Machine-learning estimates, not calculations

wurtzite AlN, phosphorus at a nitrogen site next to tin in place of one aluminum atom / ML-predicted HSE06 / binding energy for all-neutral constituents: 0.61 eV
beta-Si3N4, substitutional tin on the silicon sublattice beside an indium atom occupying a silicon site / ML-predicted HSE06 / pair binding energy at total charge -3: -0.81 eV
monoclinic HfO2 [P21/c], extra, interstitial hydrogen atom beside a cobalt interstitial / ML-HSE06 / energy lowering upon pairing, Co_i(+2) + H_i(+1) → Co_i–H_i(+3): -0.35 eV
corundum (Al2O3), 1NN complex of Mg occupying one Al site with an extra Cl atom between lattice sites / ML-HSE06 (remark: shallow levels aren't counted) / transition level above valence band (0/-1): 3.71 eV
anatase TiO2 [I41/amd], Li_Ti-Na_i pair / estimated HSE06 (remark: shallow levels aren't counted) / transition level above valence band (+2/+1): 0.86 eV
Cu2O [Pn-3m], nearest-neighbour configuration of substitutional Li on the Cu site and Mg substituting for Cu / ML-HSE06 / energy gain upon Li_Cu(0) + Mg_Cu(0) → Li_Cu–Mg_Cu(0): 0.15 eV
ZnO, Zr atom at an interstitial site in charge state +2, wurtzite / ML-r2SCAN / hopping barrier for long-range diffusion: 1.14 eV
zinc-blende AlAs, vacancy on the As site beside substitutional La on the Al sublattice / ML-estimated HSE06 (remark: shallow levels aren't counted) / transition level for +1/0 relative to the VBM: 1.27 eV